| crystal | theory | remark | formation energy per atom (E_form) [eV per atom] |
|---|---|---|---|
| amorphous Nb55Si40Hf5 oxide | ML-r2SCAN+rVV10 | a learned potential made the glass | -2.93 |
| non-crystalline tantalum-silicon-hydrogen (35 at.% Ta, 47 at.% Si and 18 at.% H, density 2.098 g/cm³) | ML-r2SCAN+rVV10 | a learned potential made the glass | 0.03 |
| amorphous Ta53B47 oxide | ML-r2SCAN+rVV10 | a learned potential made the glass | -2.80 |
| amorphous In92Zn6Si2 oxide | ML-r2SCAN+rVV10 | a learned potential made the glass | -1.80 |
| non-crystalline germanium-silicon-tellurium (11 at.% Ge, 30 at.% Si and 59 at.% Te) | ML-r2SCAN+rVV10 | a learned potential made the glass | 0.04 |
| non-crystalline germanium-arsenic-phosphorus-selenium (11 at.% Ge, 24 at.% As, 46 at.% P and 19 at.% Se) | ML-r2SCAN+rVV10 | a learned potential made the glass | 0.05 |
| non-crystalline Zr13.9La13.1Ti8.5O64.5 | ML-r2SCAN+rVV10 | a learned potential made the glass | -3.66 |
| non-crystalline Zn13.5Sn11.3Ti10.9P1.9O62.5 | ML-r2SCAN+rVV10 | a learned potential made the glass | -2.26 |